Predictions of a model fitted to DFT (not simulated directly).

We ran ML-r²SCAN on a (100)-oriented surface of MgNiIn (space group #62) and found that its work function is 3.5 eV. When the (01-11) surface of Ru3B (space group P-3m1) is calculated with ML-r²SCAN, the work function is 5.0 eV. When the (10-11) surface of HfLiSi (space group P-6m2) is calculated with ML-GGA-PBEsol, the work function is 3.5 eV. We ran ML-r²SCAN on a (010)-oriented surface of Hf3Au4Sn4 (space group #8) and found that its work function is 4.4 eV. When the (11-20) surface of YZr2Zn9 (space group R-3m) is calculated with ML-r²SCAN, the work function is 4.2 eV. When a (0001)-oriented surface of nickel monoselenide (space group #194) is calculated with ML-r²SCAN, the work function is 5.4 eV. When a (211)-oriented surface of iron digermanide (space group #225) is calculated with ML-r²SCAN, the work function is 4.6 eV. When a (110)-oriented surface of Te2AsS3 (space group #36) is calculated with ML-r²SCAN, the work function is 5.0 eV. We ran ML-r²SCAN+rVV10 on a (111)-oriented surface of Ba3Rh2Bi4 (space group #12) and found that its work function is 3.1 eV. When a (012)-oriented surface of Fe2Al5Ge (space group #2) is calculated with ML-r²SCAN, the work function is 4.3 eV. When a (0001)-oriented surface of Zr3Co4Bi (space group #166) is calculated with ML-r²SCAN+rVV10, the work function is 4.4 eV. When a (11-20)-oriented surface of Ta2Fe3Ge (space group #194) is calculated with ML-r²SCAN, the work function is 4.2 eV.